Surrogate-model predictions

A Si-on-C antisite defect paired with a Ge substitutional on C in 4H-SiC [P6_3mc, #186] was studied in ML-predicted HSE06, where its binding energy ((Ge_C-Si_C)^{0} formed from Ge_C^{0} + Si_C^{0}, positive means attraction) equals -0.14 eV.
Within ML-estimated HSE06, Cu at an interstitial site paired with a W substitutional on Zn in sphalerite ZnTe (remark: shallow levels aren't counted) is found to have a transition level ε(+1/0) measured down from the CBM of 0.66 eV.
K on Ge's site next to interstitial C in alpha-quartz GeO2 [P3121] was studied in ML-predicted HSE06, where its binding energy (Fermi level in the middle of the gap, positive means attraction) equals 4.45 eV.
N interstitial migration in ordered Hf0.5Zr0.5O2 [Pc, #7] (ordered ferroelectric, -1 charge state) was studied in surrogate HSE06, where its migration barrier equals 1.04 eV.